Surrogate-model predictions for known or invented materials (not simulated directly)

amorphous 37.9Bi<sub>2</sub>O<sub>3</sub>–62.1MgO (mol%) by ML-r2SCAN+rVV10 (remark: a learned potential made the glass) → formation energy -1.90 eV/atom
amorphous Co<sub>46</sub>Ni<sub>28</sub>P<sub>26</sub> by ML-r²SCAN (remark: a learned potential made the glass) → formation energy -0.23 eV/atom